Surrogate-model predictions

crystal; space group; system; theory; remark; result
monoclinic zirconium dioxide; -; carbon atom occupying an oxygen lattice site neighboring a tungsten atom occupying a zirconium lattice site (C_O–W_Zr); surrogate HSE06 hybrid DFT; shallow levels aren't counted; transition level above valence band (+8/+6) 1.77 eV
germanium; -; platinum substitutional neighboring an antimony substitutional (Pt_Ge–Sb_Ge); surrogate HSE06 hybrid DFT; -; binding energy (positive if they attract) (Pt_Ge(-1) + Sb_Ge(+1) → Pt_Ge–Sb_Ge(0)) 0.47 eV
diamond cubic Si; Fd-3m; Se on Si's site next to interstitial Cu; estimated HSE06 hybrid DFT; shallow levels aren't counted; transition level above valence band (+2/+1) 0.11 eV
hafnium silicate; I4₁/amd; germanium atom occupying a silicon lattice site neighboring an indium atom occupying a hafnium lattice site (Ge_Si–In_Hf); estimated HSE06 hybrid DFT; shallow levels aren't counted; transition level below conduction band (+1/0) 7.1 eV
zinc telluride; -; zinc vacancy neighboring a copper interstitial defect (V_Zn–Cuᵢ); ML-predicted HSE06 hybrid DFT; shallow levels aren't counted; transition level above valence band (0/-1) 0.15 eV
beta-silicon carbide; -; silver atom occupying a silicon lattice site neighboring a sodium interstitial defect (Ag_Si–Naᵢ); estimated HSE06 hybrid DFT; -; binding energy (positive if they attract) (Ag_Si(-2) + Na_i(+1) → Ag_Si–Na_i(-1)) 1.55 eV
α-tin monoxide; -; germanium atom occupying a tin lattice site neighboring a chlorine interstitial defect (Ge_Sn–Clᵢ); estimated HSE06 hybrid DFT; -; binding energy (positive if they attract) (Ge_Sn(0) + Cl_i(+1) → Ge_Sn–Cl_i(+1)) 0.28 eV
cubic yttria; -; molybdenum atom occupying an yttrium lattice site neighboring a silicon atom occupying an oxygen lattice site (Mo_Y–Si_O); ML-estimated HSE06 hybrid DFT; -; binding energy (positive if they attract) (Mo_Y(+1) + Si_O(0) → Mo_Y–Si_O(+1)) 2.05 eV
A-type lanthana; -; phosphorus atom occupying a lanthanum lattice site neighboring a carbon interstitial defect (P_La–Cᵢ); surrogate HSE06 hybrid DFT; shallow levels aren't counted; transition level above valence band (-2/-4) 4.7 eV
alpha-quartz silica; -; silver atom occupying a silicon lattice site neighboring a zinc atom occupying a silicon lattice site (Ag_Si–Zn_Si); ML-estimated HSE06 hybrid DFT; shallow levels aren't counted; transition level above valence band (-2/-3) 4.02 eV
CuAu-I ordered InGaAs2; P-4m2; Ca on Ga's site next to Zn on In's site, an ordered alloy; ML-predicted HSE06 hybrid DFT; -; binding energy (positive if they attract) (Fermi level at the valence band's top) 0.1 eV
indium phosphide; -; niobium atom occupying an indium lattice site neighboring a hydrogen interstitial defect (Nb_In–Hᵢ); ML-estimated HSE06 hybrid DFT; shallow levels aren't counted; transition level above valence band (+1/0) 1.34 eV
monoclinic gallium(III) oxide; -; iodine atom occupying an oxygen lattice site neighboring a molybdenum atom occupying a gallium lattice site (I_O–Mo_Ga); ML-predicted HSE06 hybrid DFT; shallow levels aren't counted; transition level above valence band (+3/+2) 1.55 eV
wurtzite GaN; P63mc; C on N's site next to interstitial Cu; surrogate HSE06 hybrid DFT; -; binding energy (positive if they attract) (C_N(0) + Cu_i(+2) → C_N–Cu_i(+2)) 0.81 eV
m-hafnia; -; carbon atom occupying an oxygen lattice site neighboring a manganese atom occupying a hafnium lattice site (C_O–Mn_Hf); surrogate HSE06 hybrid DFT; -; binding energy (positive if they attract) (between neutral defects) 3.71 eV
α-aluminum oxide; -; oxygen vacancy neighboring a beryllium interstitial defect (V_O–Beᵢ); estimated HSE06 hybrid DFT; -; binding energy (positive if they attract) (between neutral defects) 1.52 eV
zinc-blende GaAs; F-43m; Sn on Ga's site next to interstitial Cu; surrogate HSE06 hybrid DFT; -; binding energy (positive if they attract) (Fermi level at the conduction band's bottom) 0.5 eV
tetragonal rutile tin dioxide; -; boron atom occupying a tin lattice site neighboring a magnesium atom occupying a tin lattice site (B_Sn–Mg_Sn); ML-estimated HSE06 hybrid DFT; shallow levels aren't counted; transition level above valence band (-1/-2) 1.65 eV
zinc-blende boron arsenide; -; cobalt interstitial defect neighboring a nickel interstitial defect (Coᵢ–Niᵢ); ML-estimated HSE06 hybrid DFT; shallow levels aren't counted; transition level above valence band (+1/0) 1.47 eV
diamond (carbon); -; magnesium substitutional neighboring a ruthenium substitutional (Mg_C–Ru_C); surrogate HSE06 hybrid DFT; -; binding energy (positive if they attract) (Fermi level at mid-gap) 5.43 eV
zinc selenide; -; platinum interstitial migration, charge state +1; estimated r2SCAN meta-GGA; -; migration barrier 0.41 eV
BN; F-43m; C on N's site next to Y on B's site; estimated HSE06 hybrid DFT; -; binding energy (positive if they attract) (Fermi level at mid-gap) -0.46 eV
2H-tungsten diselenide; P6₃/mmc; phosphorus atom occupying a selenium lattice site neighboring a silicon atom occupying a tungsten lattice site (P_Se–Si_W); ML-estimated HSE06 hybrid DFT; -; binding energy (positive if they attract) (P_Se(-1) + Si_W(-1) → P_Se–Si_W(-2)) -0.42 eV
gallium phosphide; -; chlorine atom occupying a phosphorus lattice site neighboring a fluorine interstitial defect (Cl_P–Fᵢ); ML-HSE06 hybrid DFT; shallow levels aren't counted; transition level above valence band (0/-1) 1.93 eV
aluminum nitride; -; hydrogen interstitial defect neighboring an oxygen interstitial defect (Hᵢ–Oᵢ); surrogate HSE06 hybrid DFT; shallow levels aren't counted; transition level above valence band (+1/-1) 2.31 eV
zinc oxide; -; yttrium atom occupying a zinc lattice site neighboring a nickel interstitial defect (Y_Zn–Niᵢ); estimated HSE06 hybrid DFT; -; binding energy (positive if they attract) (Y_Zn(+1) + Ni_i(+1) → Y_Zn–Ni_i(+2)) -0.49 eV
wurtzite beryllium oxide; P6₃mc; antimony atom occupying a beryllium lattice site neighboring a sodium interstitial defect (Sb_Be–Naᵢ); ML-HSE06 hybrid DFT; -; binding energy (positive if they attract) (Sb_Be(-3) + Na_i(-1) → Sb_Be–Na_i(-4)) 1.5 eV
fluorite calcium fluoride; -; lutetium atom occupying a calcium lattice site neighboring a rhenium atom occupying a calcium lattice site (Lu_Ca–Re_Ca); estimated HSE06 hybrid DFT; shallow levels aren't counted; transition level above valence band (-2/-3) 9.38 eV
rhombohedral LAO; R3̄c; lithium atom occupying a lanthanum lattice site neighboring a lanthanum vacancy (Li_La–V_La); surrogate HSE06 hybrid DFT; -; binding energy (positive if they attract) (between neutral defects) 1.39 eV
fluorite-type nickel disilicide; Fm3̄m; diffusion of the In_Si-V_Si complex; estimated r2SCAN meta-GGA; -; migration barrier 2.18 eV
IGZO; P2/m; magnesium atom occupying a zinc lattice site neighboring a scandium atom occupying a gallium lattice site (Mg_Zn–Sc_Ga), modeled as an ordered alloy; surrogate HSE06 hybrid DFT; -; binding energy (positive if they attract) (between neutral defects) 0.02 eV
HZO; Pc; iron atom occupying a zirconium lattice site neighboring a germanium atom occupying a hafnium lattice site (Fe_Zr–Ge_Hf), modeled as an ordered alloy; ML-predicted HSE06 hybrid DFT; shallow levels aren't counted; transition level above valence band (-4/-5) 5.5 eV